Fe3Mo8 (space group R-3) by ML-r²SCAN -> universal elastic anisotropy index 0.201
CoNa2Te2 (space group Ibam, orthorhombic) by ML-r²SCAN -> frequency of the highest longitudinal optical (LO) mode at the Γ point 216 1/cm
interface between nickel(001) and diniobium carbide (0001) by ML-r2SCAN+rVV10 (remark: this method failed a lab check) -> angle of contact 25 degrees
LiAsNpSe3 (space group Cmcm, orthorhombic) by ML-r²SCAN -> maximum spin moment within an atomic sphere 3.23 μB
WRh6Pt5Cu3Mg3 (space group P-4m2, tetragonal) by ML-r²SCAN -> vF,rms 3.61 ×10⁵ m/s
C24H30O18P6Pr2 (space group P-1, triclinic) by ML-r2SCAN+rVV10 (remark: 4f levels left out) -> estimated dE_g^dir/d ln V 1.20 eV
Tl2SnBi2S6 (space group P-3), (0001) surface, from the bulk band edges by ML-r2SCAN+rVV10 -> electron affinity 3.87 eV
Cu4NiHo (space group Pm-3m, cubic) by ML-r²SCAN -> absorption cross section per unit volume of a small sphere in water from 700 to 1350 nm 4.76 μm²/μm³